# Learned estimates of DFT results for materials that may not exist (not calculations)

[ML-r2SCAN meta-GGA] Li3Nd4Sb8 (space group P-42m): Drude plasma energy ħΩ_p = 4.31 eV
[ML-r²SCAN+rVV10] orthorhombic barium zirconium telluride Ba₃Zr₂Te₇ (space group Cmcm): predicted electronic band gap = 0.00 eV